Estimated by a model fitted to DFT

P63/mmc Be(0001) on Fd-3m LaRu2(111) was studied in estimated r²SCAN+rVV10, where its interfacial work of separation equals 2.6 J m⁻².